Learned estimates of DFT results for known or invented materials (not simulated directly).

With ML-r²SCAN, we obtain for amorphous H36Zr37Si16O11 at 2.384 g/cm³ (remark: a learned potential made the glass) a static k value of 18.3. With ML-r²SCAN, we obtain for amorphous Zn41.5Te3.8Sn1.9O52.8 (remark: a learned potential made the glass) a static k value of 13.2. Calculations on amorphous GeTeSe (atomic ratio Ge:Te:Se = 41:40:19) with ML-r²SCAN (remark: a learned potential made the glass) yield a static k value of 22.3. With ML-r²SCAN, we obtain for amorphous Ti21.7Si9Sn2.7O66.7 (remark: a learned potential made the glass) a static k value of 15.8. With ML-r²SCAN, we obtain for amorphous Si69B16Al11Na4 oxide (remark: a learned potential made the glass) a static k value of 4.17. With ML-r²SCAN, we obtain for amorphous Ta45P37Nb18 oxide (remark: a learned potential made the glass) a static k value of 13.3. Calculations on amorphous Zn67Hf28W5 oxide with ML-r²SCAN (remark: a learned potential made the glass) yield a static k value of 16.1. Calculations on amorphous HfGeTe (atomic ratio Hf:Ge:Te = 28:28:44) with ML-r²SCAN (remark: a learned potential made the glass) yield a static k value of 21.3. With ML-r²SCAN, we obtain for amorphous SiSeS (atomic ratio Si:Se:S = 33:46:21) (remark: a learned potential made the glass) a static k value of 5.39. Calculations on amorphous Ti24.3Si9O66.7 with ML-r²SCAN (remark: a learned potential made the glass) yield a static k value of 16.9. With ML-r²SCAN, we obtain for amorphous Zn18.5W7.4Si6.3Sn4.8O63 (remark: a learned potential made the glass) a static k value of 11.2. With ML-r²SCAN, we obtain for amorphous Sn68W32 oxide (remark: a learned potential made the glass) a static k value of 13.5. Calculations on amorphous Si16.2Al9.8P7.7O66.3 with ML-r²SCAN (remark: a learned potential made the glass) yield a static k value of 4.39. Calculations on amorphous Sn47Si35Ga18 oxide with ML-r²SCAN (remark: a learned potential made the glass) yield a static k value of 9.6. Calculations on amorphous Zn23.9Sn13.9Ga4.2O58 with ML-r²SCAN (remark: a learned potential made the glass) yield a static k value of 14.1. With ML-r²SCAN, we obtain for amorphous Al20Hf11.7La6O62.3 (remark: a learned potential made the glass) a static k value of 14.6. With ML-r²SCAN, we obtain for amorphous Ge17.9In10.9Sn6.3O64.9 (remark: a learned potential made the glass) a static k value of 11.5. With ML-r²SCAN, we obtain for amorphous As32Ge25Se18S25 (remark: a learned potential made the glass) a static k value of 11.4. With ML-r²SCAN, we obtain for amorphous Hf50Sn32Ni18 oxide (remark: a learned potential made the glass) a static k value of 16.7. With ML-r²SCAN, we obtain for amorphous B47.1Al1.5O8.7N42.7 (remark: a learned potential made the glass) a static k value of 5.79. With ML-r²SCAN, we obtain for amorphous AsSbSe (atomic ratio As:Sb:Se = 5:28:67) (remark: a learned potential made the glass) a static k value of 22.8. With ML-r²SCAN, we obtain for amorphous NaGeSe (atomic ratio Na:Ge:Se = 7:36:57) (remark: a learned potential made the glass) a static k value of 11.3. Calculations on amorphous Ti31.1B2.7O66.2 with ML-r²SCAN (remark: a learned potential made the glass) yield a static k value of 29.3. Calculations on amorphous SiTeS (atomic ratio Si:Te:S = 23:24:53) with ML-r²SCAN (remark: a learned potential made the glass) yield a static k value of 8.0. With ML-r²SCAN, we obtain for amorphous Ti86Si10Ba4 oxide (remark: a learned potential made the glass) a static k value of 25.2. With ML-r²SCAN, we obtain for amorphous LaSe (atomic ratio La:Se = 7:93) (remark: a learned potential made the glass) a static k value of 10.4. With ML-r²SCAN, we obtain for amorphous SiNOH (atomic ratio Si:N:O:H = 50:32:5:13, 2.303 g/cm3) (remark: a learned potential made the glass) a static k value of 9.0. Calculations on amorphous B17.4Ca9.2Zn8.7Al8.3O56.4 with ML-r²SCAN (remark: a learned potential made the glass) yield a static k value of 8.3. Calculations on amorphous In22.2Ge14.8O63 with ML-r²SCAN (remark: a learned potential made the glass) yield a static k value of 13.0. Calculations on amorphous Zr15.9Si7.8La6.7Y4.9O64.7 with ML-r²SCAN (remark: a learned potential made the glass) yield a static k value of 18.3. With ML-r²SCAN, we obtain for amorphous Hf26.1Al5.8Ti2.4O65.7 (remark: a learned potential made the glass) a static k value of 18.0. Calculations on amorphous Ba55La45 oxide with ML-r²SCAN (remark: a learned potential made the glass) yield a static k value of 20.1.